Co2SrO4 (I4_1/amd) was studied in ML-r2SCAN+U, where its hole effective mass mp* equals 4.2 m₀. A (210) slab of Ir4RhTi5 (P4/mmm) was studied in ML-r²SCAN, where its surface energy γ equals 2.29 J m⁻².